amorphous silicon strontium oxynitride (Si0.85Sr0.15O1.023N0.551) / ML-r²SCAN (remark: a learned potential made the glass) / estimated E_g including tail states: 3.4 eV
LiScSn (F-43m) / ML-r²SCAN and PBEsol+U / electronic contribution to the dielectric constant: 17
amorphous Si57Al43 oxynitride with 20% N / ML-r²SCAN (remark: a learned potential made the glass) / ΔE_f: -2.6 eV/atom
TmAuAl (Pnma) / ML-PBEsol / room-temperature resistivity: 35 μΩ-cm
a-Al0.86Si0.14O1.57 / ML-r²SCAN (remark: a learned potential made the glass) / estimated E_g including tail states: 4.2 eV
SnTe3O8 (Ia-3) / ML-r²SCAN / ε(0): 19
ScTi6Nb6C12 (P4mm), (103) surface / ML-RPBE / adsorption energy of atomic hydrogen at the GGA-RPBE level: -0.3 eV
amorphous NdBO3 on Ge / ML-r²SCAN with hybrid band edges (remark: a learned potential made the glass; this method failed a lab check; 4f levels left out) / electron injection barrier: 3.4 eV